We used a machine-learned model to estimate what the named method would give for every value below; these are not calculations or measurements. Some random noise has been added.

Q: What is the estimated HSE06 neutral complex binding energy for a defect pair in Ge with interstitial C next to a substitutional Fe atom? A: 2.2 eV.
[estimated r2SCAN+rVV10] The relaxed separation energy per unit area for the Cr(110)/Sn-ended Zr2SnC(0001) (211 MAX structure) interface after the addition of Cr impurities at 6.1e14 cm⁻² (remark: this method has passed no lab check, and failed one on pairs that react) is 2.7 J/m².
Question: For substitutional C on the Zr site next to substitutional Bi on the O site in ZrO2 (P21/c), what is the binding energy (energy released when two neutral defects form a neutral pair) in estimated HSE06? Answer: 3.1 eV.
For a system consisting of the Ni interstitial immediately neighbouring a single Be atom replacing Si in SiGe, ordered as zinc blende (the real alloy is random), the estimated HSE06 pair binding strength (energy by which the neutral pair lies below its separate neutral constituents) is 1.6 eV.
Estimated HSE06 defect-pair binding energy (all species neutral, positive for attraction) for germanium with a substitutional Sr atom sitting right next to a substitutional Na atom: 3.1 eV.
